ML-r2SCAN+U gives Ba<sub>4</sub>Mn<sub>2</sub>PtO<sub>10</sub> [Cmce, orthorhombic] (remark: without LO-TO splitting) a top zone-centre optical mode of 749 cm⁻¹. ML-DFT (r2SCAN) predicts that LiPS<sub>3</sub> [P4<sub>2</sub>/mnm, tetragonal] (remark: without LO-TO splitting) has a top zone-centre optical mode of 636 cm⁻¹. ML-DFT (r2SCAN) predicts that CsCa3Zr12F33 [I4/m] (remark: without LO-TO splitting) has a top zone-centre optical mode of 518 cm⁻¹. ML-DFT (r2SCAN) predicts that Mg<sub>16</sub>SbS<sub>15</sub> [Fmm2, orthorhombic] (remark: without LO-TO splitting) has a top zone-centre optical mode of 402 cm⁻¹.